Rough figures, taken from calculations and perturbed at random.

We report the approximate DFT-r2SCAN E_seg per defect for a (10-12) grain boundary in Ru with C in hole 3 and B for its roomy atom, in a 2-fold cell as 0.5 eV.
Next is the interface of Al0.5Ga0.5As on GaAs(001), where approximate DFT-HSE06 puts the CBO (Al0.5Ga0.5As relative to GaAs) at about 0.38 eV.
Within the approximate PBE0 approximation, the E(0/-) - E_VBM for Be on Al's site next to C on N's site in wurtzite AlN (P63mc) takes the value about 2.35 eV.
For a Σ5(310) molybdenum grain boundary with the atom at its most crowded site removed, the E_seg per defect at the approximate r2SCAN (VASP, on a learned potential's structure, cutoff ev: 450, mesh ang: 32, semicore: True) level of theory is -3.1 eV.
Using approximate DFT-HSE06, we find that the E(Al site, bulk Al0.5Ga0.5As) − E(main interface site) for beryllium sitting on aluminum or gallium sites where the Al0.5Ga0.5As layer meets the underlying GaAs(001) (1.56×10¹⁴ per cm²) is about 0.19 eV.
We report the approximate DFT-r2SCAN E_seg at the most stable site for Zn solute in hcp Co at 400 K as about 0.05 eV.
Note on La3Pt on an alumina substrate (remark: a learned potential made the glass): unrelaxed work of separation with approximate DFT-r2SCAN is about 3.23 J/m^2.
For the E_CBM - E(+/2-) for a Si atom occupying a Ga lattice site adjacent to a Ga monovacancy in indium gallium zinc oxide (InGaZnO4) (P2/m, an ordered alloy) (remark: the host may rearrange around Si_Ga–v_Ga(+1); Si_Ga–v_Ga can rearrange into a lower defect), the approximate DFT-HSE06 value is about 1.14 eV.
In the case of C on N's site next to O on N's site in BN (F-43m), the energy of the lowest-lying structure found with net charge 0 and pair distance 3.61 Å, referenced to the closest pair from approximate DFT-r2SCAN is 0.6 eV.
For the E_seg per defect of the (110) twist grain boundary (Σ = 3) of Cu with C inserted interstitially in cavity 1, approximate r2SCAN (VASP, on a learned potential's structure, coarse mesh) yields -1.45 eV.
For reference, the approximate r2SCAN+rVV10 with HSE06 band edges hole injection barrier for 1L-MoSe2 on an antimony(01-12) electrode (remark: this method failed a lab check: a barrier's change between two contacts, against spectra) is 1.09 eV.
Approximate DFT-r2SCAN predicts the partition energy in Al0.5Ga0.5As relative to GaAs for Te replacing As at the interface between Al0.5Ga0.5As and the GaAs(001) substrate (1.56×10¹⁴ per cm²) to be 0.07 eV.
With exchange and correlation described by approximate DFT-r2SCAN, the E_mig within the (0 0 1) plane for Ti migration by the vacancy mechanism in YOF (R-3m, rhombohedral, on Y's site, paired with a vacancy of Y, charge -2) (remark: In r2SCAN the search met a form with two or more host atoms on other elements' sites, 2.3 eV under the path's top; The lowest form's or the saddle's largest moves, in the smaller cell and then in HSE06, add up to over 0.8 Å, so HSE06's value is less sure) is 3.6 eV.
With the approximate DFT-HSE06 functional, the pairing energy (neutral pair from neutral constituents, positive if bound) for a Li atom occupying a Ga lattice site adjacent to a Mn atom occupying a Ga lattice site in wurtzite gallium mononitride works out to about 1.75 eV.
